Surrogate-model predictions

* tetragonal strontium titanium trioxide, Mg_{Ti}-C_{O} pair: ML-HSE06 (remark: shallow levels aren't counted) transition level ε(4+/2+) measured down from the CBM 1.34 eV
* HfO2 (Pca21), P on Hf's site next to Sr on Hf's site: ML-predicted HSE06 (remark: shallow levels aren't counted) transition level ε(-/3-) measured down from the CBM 1.46 eV
* 4H-carborundum (P6₃mc), P_{C}-Ba_{Si} pair: ML-HSE06 (remark: shallow levels aren't counted) transition level ε(2+/+) measured down from the CBM 2.95 eV
* beta-gallium sesquioxide, Zr_{Ga}-Ba_{Ga} pair: ML-HSE06 (remark: shallow levels aren't counted) transition level ε(2+/+) measured down from the CBM 3.53 eV